# Estimates from a network trained on simulations for real and hypothetical materials

Within ML-r²SCAN+rVV10, BaLaMg₂Bi₄ in I4mm is found to have an absorption of a small sphere in water (400 to 700 nm) of 9.7 μm²/μm³.
BaNiPu₂N₄ in Cmcm was studied in ML-r2SCAN, where its magnetisation equals 0.643 T.